Calculated results with some random noise added

Task: estimate the approximate HSE06 result for O on the P site next to Si replacing a Ga atom in zinc-blende GaP.
Answer: binding energy when E_F lies at the valence band's top 0.55 eV

Q: What does approximate HSE06 give for the Lu-on-Hf substitution next to Mg on the Hf sublattice in baddeleyite-type HfO2 (remark: the host may rearrange around Lu_Hf–Mg_Hf(+1); the host may rearrange around Lu_Hf–Mg_Hf(0))?
A: The transition level above valence band (+1/0) is 0.5 eV.

Task: estimate the approximate HSE06 result for a nearest-neighbor pair of a missing Si atom and a C atom occupying a Si site in β-Si3N4 [P63/m] (remark: C_Si–v_Si(+1) can rearrange into a lower defect; the host may rearrange around C_Si–v_Si(+1); C_Si–v_Si can rearrange into a lower defect).
Answer: distance of the +1/0 level below the conduction band 4.72 eV

Q: What does approximate r2SCAN give for P_int with charge +5 in Y3Al5O12 [Ia-3d] (garnet)?
A: The migration barrier (in all three dimensions) is 2.61 eV.

Task: estimate the approximate r2SCAN result for Cr in interstitial configuration in the 0 charge state in YF3 [Pnma] (orthorhombic, unpaired electrons: 4).
Answer: migration barrier (along [0 1 0]) 0.02 eV

Task: estimate the approximate HSE06 result for N on the O site next to a H atom at an interstitial site in hexagonal La2O3 (remark: the host may rearrange around N_O–H_i(+6); N_O–H_i(+6) may not be converged; N_O–H_i(+5) may not be converged).
Answer: ε(+6/+5) above the valence band maximum 1.02 eV

Q: What does approximate HSE06 give for P on the Si sublattice in the first coordination shell of P on the Ge sublattice in zinc-blende SiGe (an ordered alloy) (remark: P_Ge–P_Si can rearrange into a lower defect; P_Si(+1) can rearrange into a lower defect)?
A: The Fermi-level-dependent binding energy at mid-gap is -0.78 eV.

Q: What does approximate HSE06 give for fluorine in place of one oxygen atom next to a vacancy on the oxygen site in theta-Al2O3?
A: The Fermi-level-dependent binding energy at the conduction band's bottom is 0.64 eV.

Task: estimate the approximate r2SCAN result for Mo migration by the interstitial mechanism in GaN [P63mc] (wurtzite, charge +3, unpaired electrons: 3) (remark: If the spin changes on the way, to 1 unpaired electrons, the barrier in r2SCAN could be as low as 1.70 eV; If the spin changes on the way, to 1 unpaired electrons, the barrier in HSE06 could be as low as 1.93 eV).
Answer: energy barrier for diffusion (excluding formation) (within the (0 0 1) plane) 1.84 eV

Q: What does approximate HSE06 give for Ga on Al's site next to S on N's site in wurtzite AlN [P63mc]?
A: The 0/-1 level relative to the VBM is 5.24 eV.

Task: estimate the approximate HSE06 result for one P atom in place of a host C atom and Al on the Si sublattice side by side in 4H-SiC [P63mc].
Answer: pair binding energy for a Fermi level at the conduction band's bottom 0.66 eV

Q: What does approximate HSE06 give for In on the Sn sublattice and the Nb_Sn substitutional defect on neighbouring sites in tetragonal rutile SnO2?
A: The binding energy, neutral complex from neutral partners is 3 eV.

Q: What does approximate HSE06 give for Fe at a site normally held by Ga in the first coordination shell of Hf occupying one Ga site in β-Ga2O3?
A: The binding energy (positive if they attract) (Fermi level at mid-gap) is 0.01 eV.

Q: What does approximate HSE06 give for the Au_Si-Sn_Si complex in silicon?
A: The transition level below conduction band (0/-1) is 0.38 eV.

Task: estimate the approximate HSE06 result for Sr on Zr's site next to Sr on Zr's site in monoclinic ZrO2 [P21/c].
Answer: complex binding energy with E_F at mid-gap -0.27 eV

Q: What does approximate r2SCAN give for mobile interstitial C in NiSi (orthorhombic)?
A: The migration barrier (along [1 0 0]) is 0.87 eV.